Predictions of a model fitted to DFT for real and hypothetical materials (not calculations).

Pt2DySi2 (P4/nmm); ML-DFT (r2SCAN); lowest plasmon 18.8 eV
Ni2Cu7Pt3 (I4/mmm); ML-DFT (r2SCAN); lowest plasmon 17.4 eV
Ca3Al3Pt2Au (P213); ML-DFT (r2SCAN); lowest plasmon 12.2 eV
Ti5Sb (P-62m); ML-DFT (r2SCAN); lowest plasmon 17.6 eV
Mg2LaCaGe2 (P-3m1); ML-DFT (r2SCAN); lowest plasmon 12.9 eV
Ga6Sc2ZrHf (P4/mmm); ML-DFT (r2SCAN); lowest plasmon 15.3 eV
InZn2Ca4 (P63/mmc); ML-DFT (r2SCAN); lowest plasmon 10.6 eV
Sn5Ga2Ir5 (I4mm); ML-DFT (r2SCAN); lowest plasmon 17.5 eV
Gd3MgPt8 (R3m); ML-DFT (r2SCAN); lowest plasmon 12.7 eV
In3MnTiCa4Ge2 (Pmm2); ML-DFT (r2SCAN); lowest plasmon 12.7 eV
In3Zn2Mg2 (C2/m); ML-DFT (r2SCAN); lowest plasmon 11.4 eV
Y9Ru4Ga5 (I4/mmm); ML-DFT (r2SCAN); lowest plasmon 13.6 eV
GaPt2CrBa (I-4m2); ML-DFT (r2SCAN); lowest plasmon 11.6 eV
Mn4SiNi3Pt4 (P2/m); ML-DFT (r2SCAN); lowest plasmon 17.4 eV
Ag7V12Y2O34 (Pnma); ML-DFT (r2SCAN); lowest plasmon 5.8 eV
GaSr6As (I4/mmm); ML-DFT (r2SCAN); lowest plasmon 8.6 eV